Approximate values from a learned model for real and hypothetical materials (not calculations).

KAlCr4S8 (F-43m); ML-r²SCAN; mean electron mass 0.80 electron masses